Surrogate-model predictions

* 3C-SiC, +1 state of substitutional F on the C sublattice diffusing with a C vacancy: ML-r2SCAN diffusion barrier 4.2 eV
* C (Fd-3m), Zr_C–V_C complex carrying total charge -1, diamond-cubic: ML-predicted HSE06 energy barrier for diffusion (excluding formation) 8.94 eV
* zinc-blende BAs, Pt in interstitial configuration, q = +2: surrogate HSE06 hopping barrier for long-range diffusion 1.81 eV
* silicon, Re_Si + V_Si complex [-1]: ML-r2SCAN energy barrier for diffusion (excluding formation) 2.17 eV
* zinc-blende GaSb, interstitial Pt in charge state 0: estimated r2SCAN long-range migration barrier 0.54 eV
* Sc2O3 (Ia-3), Ge_int(+4), bixbyite: ML-estimated r2SCAN diffusion barrier 2.01 eV
* zinc-blende GaAs, vacancy-assisted C on As sites (with V_As) with charge +2: estimated HSE06 energy barrier for diffusion (excluding formation) 2.39 eV
* CoSi2, Ga(Si) diffusing via V(Si), fluorite-type: ML-r2SCAN kinetic barrier to long-range diffusion 2.07 eV